Estimates, from a fitted model

Table. ML-estimated band-gap energy [eV].
Nd1.96Mn0.04SnS5 | 1.48
Ag8SiSe6 | 1.09
Mn3Cu6Ge4Se14 | 1.45
Al1.22Ag0.78Se2.1 | 2.64
NbAg3Se4 | 2.05
FeBrO [Pmmn, orthorhombic] | 2.24
Sr2Mg3Sn2Se7 | 1.88
FeCoSn3P8Se26 | 1.47